# ML estimates for materials that may not exist

trigonal Mg3Nb6O11 (11-20)/orthorhombic Ge2ON2 (100) heterojunction by ML-r2SCAN+rVV10 with HSE06 band edges => valence offset (film less substrate) 2.59 eV